Estimates from a network trained on simulations for real and hypothetical materials (not simulated directly).

ML-r2SCAN gives Sc3Co2Ru [P4/mmm] a ρ × λ (worst axis) of 26.8 ×10⁻¹⁶ Ω m².
ML-r2SCAN predicts that Sc2Ru12P7 [P-6] has a ρ × λ (worst axis) of 67 ×10⁻¹⁶ Ω m².
ML-r2SCAN gives Eu6Ga2CoBi3Pd27 [P4/mmm] a ρ × λ (worst axis) of 34.9 ×10⁻¹⁶ Ω m².
ML-r2SCAN predicts that HfNbZn6 [P-3m1] has a ρ × λ (worst axis) of 18.8 ×10⁻¹⁶ Ω m².
ML-r2SCAN gives PdV2Pt6 [C2/m] a ρ × λ (worst axis) of 21.8 ×10⁻¹⁶ Ω m².
ML-r2SCAN gives Sc6GaPt2 [P-62m] a ρ × λ (worst axis) of 50 ×10⁻¹⁶ Ω m².
ML-r2SCAN predicts that LaAlPtAu7 [P6_3/mmc] has a ρ × λ (worst axis) of 20.7 ×10⁻¹⁶ Ω m².
ML-r2SCAN gives GdCoSi [P4/nmm] a ρ × λ (worst axis) of 41.7 ×10⁻¹⁶ Ω m².
ML-r2SCAN predicts that TiPd2Zn3 [P4mm] has a ρ × λ (worst axis) of 24.5 ×10⁻¹⁶ Ω m².
ML-r2SCAN gives Y2Zr4Al3O3 [C2/c] a ρ × λ (worst axis) of 47.4 ×10⁻¹⁶ Ω m².
ML-r2SCAN predicts that Sr5Au2In [I4/mcm] has a ρ × λ (worst axis) of 43.0 ×10⁻¹⁶ Ω m².
ML-r2SCAN predicts that Ca8PdBi2 [C2/m] has a ρ × λ (worst axis) of 71 ×10⁻¹⁶ Ω m².
ML-r2SCAN gives ScTiInRh [P4/n] a ρ × λ (worst axis) of 25.1 ×10⁻¹⁶ Ω m².
ML-r2SCAN gives Ga4NS2 [R-3m] a ρ × λ (worst axis) of 92 ×10⁻¹⁶ Ω m².
ML-r2SCAN predicts that Ti2Ga8Ni4Mo3Pb [I4/mmm] has a ρ × λ (worst axis) of 47.8 ×10⁻¹⁶ Ω m².
ML-r2SCAN predicts that BaIr6Sn2Ge2 [P-1] has a ρ × λ (worst axis) of 49.0 ×10⁻¹⁶ Ω m².
ML-r2SCAN gives V4InAlN2 [P-6m2] a ρ × λ (worst axis) of 61 ×10⁻¹⁶ Ω m².
ML-r2SCAN gives Ca2Sc2ZnInAu10 [P4mm] a ρ × λ (worst axis) of 23.1 ×10⁻¹⁶ Ω m².
ML-r2SCAN predicts that VRhPt [Cmcm] has a ρ × λ (worst axis) of 23.4 ×10⁻¹⁶ Ω m².
ML-r2SCAN predicts that SmFe3Al9 [C2/m] has a ρ × λ (worst axis) of 26.7 ×10⁻¹⁶ Ω m².
ML-r2SCAN predicts that Ni2Se [Immm] has a ρ × λ (worst axis) of 16.7 ×10⁻¹⁶ Ω m².
ML-r2SCAN gives Sr2Sn3Ga5 [P-4m2] a ρ × λ (worst axis) of 132 ×10⁻¹⁶ Ω m².
ML-r2SCAN predicts that CaY4Mg5 [P4/mmm] has a ρ × λ (worst axis) of 23.2 ×10⁻¹⁶ Ω m².
ML-r2SCAN gives Mg2Pt4Sn3 [Cmce] a ρ × λ (worst axis) of 20.7 ×10⁻¹⁶ Ω m².
ML-r2SCAN gives LaNi4Si4 [I4/m] a ρ × λ (worst axis) of 29.5 ×10⁻¹⁶ Ω m².
ML-r2SCAN gives Ti13MnFe6Pt3 [I4/mmm] a ρ × λ (worst axis) of 33.2 ×10⁻¹⁶ Ω m².
ML-r2SCAN gives Ho3Mn4Ga4 [C2/m] a ρ × λ (worst axis) of 54 ×10⁻¹⁶ Ω m².
ML-r2SCAN gives Zr6In2Ga [P-3m1] a ρ × λ (worst axis) of 29.6 ×10⁻¹⁶ Ω m².
ML-r2SCAN predicts that Sc3Sb2Al4 [C2/m] has a ρ × λ (worst axis) of 32.5 ×10⁻¹⁶ Ω m².
ML-r2SCAN gives MgIr5In4 [P4/mmm] a ρ × λ (worst axis) of 22.1 ×10⁻¹⁶ Ω m².
ML-r2SCAN gives Sc3Pd2AuGa3 [P-42m] a ρ × λ (worst axis) of 39.1 ×10⁻¹⁶ Ω m².
ML-r2SCAN gives Rh4Pt3Al [R-3m] a ρ × λ (worst axis) of 13.1 ×10⁻¹⁶ Ω m².